formula	method	remark	electron barrier [eV]
film of Nb3Pb on c-BN(001)	ML-r2SCAN with HSE06 band edges	this method failed a lab check	3.49